Machine-learning estimates, not calculations

{"formula": "CaF2", "sg": "Fm-3m", "case": "Li on Ca's site next to interstitial F", "xc": "surrogate HSE", "binding energy E_b (positive means attraction) for Li_Ca[1-] + F_i[0] ⇌ (Li_Ca-F_i)[1-] [eV]": 0.55}
{"formula": "monoclinic ordered Hf0.5Zr0.5O2", "sg": "Pc, #7", "case": "Fe-W pair (Fe_Zr–W_Zr), an ordered alloy", "xc": "ML-estimated HSE", "binding energy E_b (positive means attraction) for Fe_Zr[1-] + W_Zr[1+] ⇌ (Fe_Zr-W_Zr)[0] [eV]": 0.62}
{"formula": "wurtzite GaN", "sg": "P63mc", "case": "P on N's site next to Ti on Ga's site", "xc": "ML-HSE", "binding energy E_b (positive means attraction) for P_N[0] + Ti_Ga[1+] ⇌ (P_N-Ti_Ga)[1+] [eV]": 0.08}
{"formula": "C", "sg": "Fd-3m", "case": "Pt on C's site next to Ru on C's site", "xc": "estimated HSE", "binding energy E_b (positive means attraction) for E_F at the VBM [eV]": 0.65}
{"formula": "molybdenite (moly disulfide)", "sg": "P63/mmc, #194", "case": "In-vacancy pair (In_Mo–v_Mo)", "xc": "ML-HSE", "binding energy E_b (positive means attraction) for In_Mo[1-] + v_Mo[1-] ⇌ (In_Mo-v_Mo)[2-] [eV]": 0.71}
{"formula": "low quartz (silicon(IV) oxide)", "case": "pair made of a Si vacancy defect and an interstitial vanadium atom", "xc": "estimated HSE", "binding energy E_b (positive means attraction) for E_F at the VBM [eV]": 3.24}
{"formula": "bixbyite diindium trioxide", "sg": "Ia-3, #206", "case": "vacancy-F pair (v_O–F_i)", "xc": "ML-predicted HSE", "binding energy E_b (positive means attraction) for v_O[2+] + F_i[1-] ⇌ (v_O-F_i)[1+] [eV]": 1.51}
{"formula": "antiferrodistortive strontium titanium trioxide", "case": "P-Si pair (P_Ti–Si_Sr)", "xc": "ML-estimated HSE", "binding energy E_b (positive means attraction) for Fermi level at the host's own trapped hole's level [eV]": 0.34}
{"formula": "monoclinic hafnium(IV) oxide", "sg": "P21/c, #14", "case": "P-W pair (P_Hf–W_Hf)", "xc": "surrogate HSE", "binding energy E_b (positive means attraction) for P_Hf[2-] + W_Hf[1-] ⇌ (P_Hf-W_Hf)[3-] [eV]": 0.44}
{"formula": "cubic magnesium monoxide (MgO)", "sg": "Fm-3m, #225", "case": "P-Na pair (P_O–Na_i)", "xc": "ML-predicted HSE", "binding energy E_b (positive means attraction) for P_O[5+] + Na_i[1+] ⇌ (P_O-Na_i)[6+] [eV]": -1.33}
{"formula": "zinc-blende gallium monophosphide", "case": "Ca-vacancy pair (Ca_Ga–v_Ga)", "xc": "estimated HSE", "binding energy E_b (positive means attraction) for E_F at the VBM [eV]": 1.33}
{"formula": "zinc-blende gallium monoarsenide", "sg": "F-43m, #216", "case": "In-La pair (In_Ga–La_Ga)", "xc": "ML-estimated HSE", "binding energy E_b (positive means attraction) for E_F at the VBM [eV]": -0.03}